1. Fe48Zr16Si20P16 glass (at.%): ML-r²SCAN (remark: a learned potential made the glass) density 6.35 g/cm³
2. iron iridium oxide (Fe4Ir2O9) [Cc]: ML-r2SCAN+U mean electron effective mass 14.7 electron masses
3. zinc indium copper silicide (Zn9In3Cu4Si8) [P3m1]: ML-r²SCAN shear modulus 36.9 GPa
4. barium iridium boride (BaIrB) [P4/nmm], (0 0 1) surface plane: an ML model of the study of adsorption in HSE06 (starting from r2SCAN+rVV10's structures) adsorption energy of H by HSE06 -0.56 eV
5. CaCo2GeP [I4mm]: ML-r²SCAN plasma frequency 3.81 eV
6. LaAlxSc1−xO3 (x = 0.75)–YLuO3 heterointerface, strained to LSAT (001): an ML model of a dielectric-dependent hybrid + spin-orbit coupling (remark: this method failed a lab check) hole barrier from the first layer into the second -0.43 eV
7. C10H15LiO2Se [P-1]: ML-r2SCAN+rVV10 hole mass 8.4 m_e
8. Rb2SiSe3 [C2/m], neutral V_Se defect, Se-rich limit: ML-r2SCAN+rVV10 formation energy 2.30 eV